{"formula": "SrMg4Si3", "sg": "P4/mmm", "xc": "ML-r2SCAN", "bulk modulus [GPa]": 57}
{"formula": "orthorhombic PtZnGe", "sg": "Pnma", "xc": "ML-r2SCAN", "bulk modulus [GPa]": 134}
{"formula": "orthorhombic TaRh₅", "sg": "Cmmm", "xc": "ML-r2SCAN", "bulk modulus [GPa]": 280}
{"formula": "monoclinic ordered Rb₀.₅K₀.₅SbS₂", "sg": "C2", "xc": "ML-r2SCAN", "bulk modulus [GPa]": 14}